Properties predicted by machine learning for real and hypothetical materials (not simulated directly):

Zr3CoO in Cmcm was studied in ML-r²SCAN, where its ρλ along the most favorable axis equals 14.8 ×10⁻¹⁶ Ω m².